Values estimated by a neural network for real and hypothetical materials (not calculations).

ML-r2SCAN+rVV10 gives Cd4ZnS5 [I-4] an elastic shear modulus of 19.0 GPa.
ML-r2SCAN+rVV10 gives ScPb4Te5 [Immm] an estimated VBM–CBM gap of 0.00 eV.